Surrogate-model predictions

Within ML-r²SCAN+rVV10, GaSe(0001) (P6₃/mmc) deposited on orthorhombic PdF₄(110) is found to have a W_sep of 0.55 J/m².
orthorhombic Bi₂TeO₆(010) deposited on orthorhombic Gd₃NbO₇(010) was studied in ML-r²SCAN+rVV10, where its W_sep equals 1.86 J/m².
Within ML-r²SCAN+rVV10, cubic C(111) deposited on rhombohedral CrGeTe₃(0001) is found to have a W_sep of 1.92 J/m².
Within ML-r²SCAN+rVV10, cubic LaPt₂(111) deposited on hexagonal CuS(0001) is found to have a W_sep of 2.48 J/m².